Output of a DFT surrogate for real and hypothetical materials.

Compound, Method, Remark, Mass density (ρ) [g cm⁻³]
"non-crystalline ZrLaYOxNy (Zr:La:Y = 58:21:21, O:N = 89:11)", ML-r2SCAN+rVV10, a learned potential made the glass, 5.57